Estimates, from a fitted model

Columns: ML-estimated band gap [electron-volts]; ML-estimated average volume per atom [Å³ per atom]; ML-estimated polycrystalline Young's modulus [GPa]
Tl$_{0.95}$Cu$_{0.05}$S = 1.12 26.5 26.9
HoOBr$_{0.12}$I$_{0.88}$ = 4.46 23.2 60
Ti$_{0.1}$Ce$_{1.9}$VNiO$_{6}$ = 1.03 11.89 170
Cd$_{8}$In$_{5}$HS$_{15}$ = 2.38 23.7 47.6
Cd$_{3}$As$_{1.45}$P$_{0.55}$ = 0.17 24.6 56
Br2O6Pd = 1.83 15.00 31.1
Rb$_{1.66}$N$_{0.34}$H$_{0.48}$TeCl$_{6}$ (Fm$\bar{3}$m) = 2.61 28.2 17.3
NaCoW2O8 (P2/c) = 2.39 11.49 130
Ba2GdInS5 = 2.90 26.5 65
AlAs0.47Sb0.53 (F-43m) = 1.68 25.7 89
K$_{3}$Lu$_{6}$BrO$_{10}$ = 5.16 16.23 123
InGa$_{8}$Sn$_{2}$BiS$_{17}$ = 2.32 23.8 49.5
EuLu$_{2}$S$_{4}$ = 1.89 23.2 92
Cs2AgBiBr5.68I0.32 = 2.19 36.6 22.8
CuNiSn$_{4}$N$_{3.99}$O$_{0.01}$ = 0.74 15.67 110
Pb$_{0.94}$Ce$_{0.06}$Te = 0.35 33.3 60
Ag2S0.6Se0.4 (P212121) = 0.49 19.43 38.5
K$_{2}$Sn$_{3}$HgS$_{8}$ = 2.32 26.8 31.1
Rb$_{1.9}$K$_{0.1}$VLiS$_{4}$ = 2.18 27.4 21.4
Dy(GaS$_{2}$)$_{3}$ = 2.77 21.5 69
Ba$_{0.96}$Cd$_{0.04}$SnS$_{2}$ = 2.29 28.4 44.9
Cd$_{3}$S$_{3}$O$_{10}$ = 5.10 13.13 61
GaTe$_{0.94}$Se$_{0.06}$ = 1.60 29.6 39.5
Zn$_{2}$GeSe$_{4}$ = 2.11 23.8 63
Ga3As2.6P0.4 (F-43m) = 1.56 22.3 115
manganese carbodiimide (MnCN$_{2}$) = 3.50 11.88 84
Cu$_{0.73}$Na$_{0.27}$InTe$_{2}$ = 1.03 30.0 38.5
Rb0.3Cs0.7HgSbSe3 = 1.72 32.1 25.2
Ge$_{0.95}$Sn$_{0.05}$SSe = 2.52 26.5 31.0
CaCdSnSe$_{4}$ = 1.92 28.0 40.4
Nb$_{1.92}$Ta$_{0.08}$NiS$_{6}$ = 0.51 18.52 71
Mn(NCCl)$_{2}$ = 4.56 18.68 24.3